Estimates, from a fitted model

# ML-estimated band gap [eV]; ML-estimated compression modulus [GPa]; ML-estimated Youngs modulus [GPa]; ML-estimated room-temperature thermal conductivity [W/(m K)]
Li3Sb1.6Ga0.4Br9: 2.6, 16, 20.4, 0.465
Zr0.25Hf0.75S2: 1.7, 39, 63, 4.79
aluminum thallium sulfide AlTlS2: 2.7, 33, 40.5, 1.05
LaB0.95Sb0.05S3: 2.8, 55, 61, 1.48
Zn3Hg2S4Te0.01Se0.99: 1.6, 66, 65, 0.95
Mg4BeSiP2N8: 5.5, 170, 244, 6.5
silver zinc selenide Ag2Zn3Se4: 1.8, 54, 56, 0.94
MnAg2Ge0.12Sn0.88Se4: 1.3, 45, 36.6, 0.61
copper aluminum selenide Cu1.3Al0.9Se1.7: 2.5, 72, 76, 1.86
Mn2NCl: 2.8, 68, 86, 5.8
cesium cadmium selenide Cs2CdSe2: 3.1, 18, 21.1, 0.63
calcium cadmium magnesium arsenide CaCd1.9Mg0.1As2 (P-3m1): 0.9, 56, 79, 2.20
Ag2Ga2O3Se: 1.9, 80, 68, 1.17
Cs2AgBi0.94Sb0.06H6 (I4/m): 1.6, 16, 22.1, 0.82
B0.75Mg0.25: 1.5, 140, 262, 20.6
Nd2ZnRuO6: 0.9, 170, 141, 2.43
SmSc0.02Al2.98Pb2O8: 4.1, 73, 99, 1.94
RhBr3 (R-3): 1.5, 25, 38.1, 1.92
IrF0.6Br2.4: 1.8, 25, 32.9, 1.91
Ca2GeSe4 (Pnma): 2.1, 38, 45.8, 1.57
cesium silver indium selenide Cs2Ag2In2Se5: 2.0, 20, 26.5, 0.409
Cd0.04In0.99Te0.01As0.96: 0.50, 58, 67, 10.1
sodium vanadium copper oxide NaVCuO4: 2.0, 70, 91, 2.54
CdGd2Si3O10: 5.7, 130, 133, 1.99
iron platinum bromide Fe2PtBr8 (C2/m): 1.6, 15, 21.2, 1.19
ScCu0.25SbPd0.75 (F-43m): 0.24, 100, 122, 3.89
aluminum gallium phosphide Al0.92Ga0.08P: 2.5, 90, 122, 26.6
magnesium cadmium indium telluride Mg7Cd2In2Te12: 2.1, 34, 33.9, 1.42
YbBi2I0.75Cl0.25O4: 2.0, 71, 85, 1.75
calcium sulfide Ca3S2: 1.4, 49, 63, 6.6
LiSi2Zr0.15N2.85: 5.2, 150, 252, 12.2
holmium cadmium telluride Ho2Cd5Te8: 1.3, 35, 41.8, 0.83